Machine-learning estimates, not calculations

[ML-predicted HSE06] monoclinic ZrO2 (space group P21/c), Si on Zr's site next to interstitial H (remark: shallow levels aren't counted): ε(+1/-1) above the valence band maximum = 3.61 eV
[ML-HSE06] Hf0.5Zr0.5O2 in hafnia's polar orthorhombic form, with Hf and Zr in alternate (001) planes, Te-on-O substitution with substitutional F on the O site as its nearest neighbour: stabilization energy of the pair in F_O(+1) + Te_O(+4) → F_O–Te_O(+5) = -0.22 eV
[ML-estimated HSE06] MgO (space group Fm-3m), Y replacing a Mg atom paired with a H interstitial: association energy for Y_Mg(+1) + H_i(+1) → Y_Mg–H_i(+2) = -0.42 eV
[ML-predicted HSE06] β-Si3N4, K on Si's site next to interstitial Li: binding energy associated with K_Si(-1) + Li_i(+1) → K_Si–Li_i(0) = 1.63 eV
[estimated HSE06] α-Al2O3 (space group R-3c), Br-on-O substitution and the Mo_Al substitutional defect side by side: fixed-charge binding energy (q = +3) = -0.63 eV
[ML-estimated HSE06] tetragonal SrTiO3 (space group I4/mcm), P-on-Sr substitution and one Na atom in an interstitial position side by side (remark: shallow levels aren't counted): transition level for +3/+2 relative to the VBM = 1.8 eV
[ML-predicted HSE06] β-Ga2O3, As_O–V_O complex in charge state +1: migration enthalpy = 2.72 eV
[ML-HSE06 hybrid DFT] 4H-SiC (space group P6₃mc, no. 186), defect pair of a tin-on-silicon substitution and vanadium in an interstitial position (remark: shallow levels aren't counted): transition level below conduction band (+3/+2) = 2.6 eV
[surrogate HSE06] wurtzite GaN, K_i defect in the first coordination shell of a single Na atom replacing Ga (remark: shallow levels aren't counted): +1/0 level relative to the VBM = 0.24 eV
[surrogate HSE06] α-quartz SiO2, Cu substituting for Si and interstitial K on neighbouring sites: defect-pair binding energy for Cu_Si(-2) + K_i(+1) → Cu_Si–K_i(-1) = 3 eV
[ML-HSE06] GeO2 (space group P42/mnm), interstitial N atoms with charge +3, rutile: hopping barrier for long-range diffusion = 1.32 eV
[surrogate HSE06] wurtzite AlN, Zr at a site normally held by Al and substitutional Ba on the Al site side by side: defect-pair binding energy for Ba_Al(-1) + Zr_Al(-1) → Ba_Al–Zr_Al(-2) = -0.02 eV
[ML-r2SCAN] Y3Al5O12 (space group Ia-3d), interstitial molybdenum diffusion, garnet, charge +1: long-range migration barrier = 1.06 eV
[surrogate HSE06] c-Si, nearest-neighbor pair of a F_i interstitial and selenium in place of one silicon atom (remark: shallow levels aren't counted): transition level above valence band (+1/0) = 1.11 eV
[estimated HSE06] h-BN (space group P63/mmc), C_B substitution paired with a Fe atom occupying a B site: binding energy (attraction positive) for C_B(0) + Fe_B(-1) → C_B–Fe_B(-1) = 0.6 eV
[estimated HSE06] bixbyite In2O3, 1NN complex of substitutional Ta on the In site with an extra Cu atom between lattice sites: equilibrium binding energy at mid-gap = -0.71 eV
[ML-predicted HSE06] ferroelectric orthorhombic HfO2, Se on O's site next to Sr on Hf's site: binding energy (positive if they attract) (between neutral defects) = 2.57 eV
[surrogate r2SCAN] LiTaO3 (space group R3c), vacancy-assisted N on O sites (with V_O) carrying total charge -1, rhombohedral: migration barrier = 3.19 eV
[ML-HSE06] bixbyite Y2O3, Cl_O + V_O complex carrying total charge +1: hopping barrier for long-range diffusion = 2.81 eV
[ML-HSE06] wurtzite BeO, nearest-neighbour configuration of an interstitial Na atom and the O interstitial: binding energy evaluated at mid-gap = 0.8 eV
[estimated HSE06] bixbyite Sc2O3, Ca_Sc substitutional defect with Zr occupying one Sc site as its nearest neighbour: binding energy (positive if they attract) (Ca_Sc(0) + Zr_Sc(+1) → Ca_Sc–Zr_Sc(+1)) = 0.1 eV
[ML-predicted HSE06] wurtzite ZnO, nearest-neighbour pair of Al on the Zn sublattice and P occupying one O site: fixed-charge binding energy for Al_Zn(+1) + P_O(0) → Al_Zn–P_O(+1) = -0.05 eV
[ML-estimated HSE06] bulk 2H-WS2, Hf replacing a W atom paired with Sn at a W site: energy lowering upon pairing, Hf_W(-2) + Sn_W(-1) → Hf_W–Sn_W(-3) = -0.75 eV
[ML-estimated HSE06] zinc-blende ZnSe, nearest-neighbor pair of a vacant Se site and In in place of one Zn atom (remark: shallow levels aren't counted): transition level above valence band (+3/+1) = 0.65 eV